# ML estimates for materials that may not exist (not calculations)

Formula; Symmetry; Method; Interband ε2 (1.5 eV)
V4NiGaC2; P-6m2; ML-r2SCAN; 31
InGa2Ge3Rh4; C2/m; ML-r2SCAN; 20